Estimates for ideal, clean interfaces

[ML-predicted r²SCAN+rVV10] cubic CoSi2(111)/tetragonal TiAl3(001) interface: ideal work of separation = 3.38 J m⁻²
[ML-predicted r²SCAN+rVV10] trigonal SiTe2(0001)/orthorhombic YF3(101) interface (remark: this method failed a lab check: work of separation): ideal work of separation = 0.24 J m⁻²
[ML-predicted r²SCAN+rVV10] hexagonal Tm(10-10)/cubic AlP(110) interface (remark: this method failed a lab check: work of separation): ideal work of separation = 2.43 J m⁻²
[ML-predicted r²SCAN+rVV10] Ca(111) on Ti2N(110) (anti-rutile structure) (remark: this method has passed no lab check, and failed one on pairs that react): ideal work of separation = 1.87 J m⁻²
[ML-predicted r²SCAN+rVV10] antifluorite Ir2P(111)/hexagonal TiSe(10-10) interface: ideal work of separation = 2.33 J m⁻²
[ML-predicted r²SCAN+rVV10] orthorhombic HfSi2(010)/NaCl-type TmN(100) interface (remark: this method failed a lab check: work of separation): ideal work of separation = 2.32 J m⁻²
[ML-predicted r²SCAN+rVV10] D0a Cu3Al(021)/tetragonal BaO2(001) interface (remark: this method failed a lab check: work of separation): ideal work of separation = 1.48 J m⁻²
[ML-predicted r²SCAN+rVV10] orthorhombic LiC(011)/cubic ZnS(100) interface: ideal work of separation = 0.84 J m⁻²
[ML-predicted r²SCAN+rVV10] tetragonal Ti3Ge(101)/cubic Ar(111) interface (remark: this method failed a lab check: work of separation): ideal work of separation = 0.17 J m⁻²
[ML-predicted r²SCAN+rVV10] wolframite-type ZnWO4(010)/trigonal CdAs2O6(10-10) interface: ideal work of separation = 0.78 J m⁻²
[ML-predicted r²SCAN+rVV10] cubic HfRu(110)/NaCl-type NaI(110) interface (remark: this method failed a lab check: work of separation): ideal work of separation = 0.83 J m⁻²
[ML-predicted r²SCAN+rVV10] rhombohedral LiRhO2(10-14)/hexagonal CdSe(10-10) interface: ideal work of separation = 0.77 J m⁻²
[ML-predicted r²SCAN+rVV10] cubic ZrIr3(111)/orthorhombic PtF4(100) interface (remark: this method failed a lab check: work of separation): ideal work of separation = 2.52 J m⁻²
[ML-predicted r²SCAN+rVV10] tetragonal Mo5Si3(100)/tetragonal K2PtCl4(001) interface (remark: this method failed a lab check: work of separation): ideal work of separation = 1.62 J m⁻²
[ML-predicted r²SCAN+rVV10] cubic LaNi2(110)/orthorhombic Hf3AlN(010) interface: ideal work of separation = 3.61 J m⁻²
[ML-predicted r²SCAN+rVV10] C2/m Ta2Te3(20-1) on P-3m1 ZrTe2(0001): ideal work of separation = 0.27 J m⁻²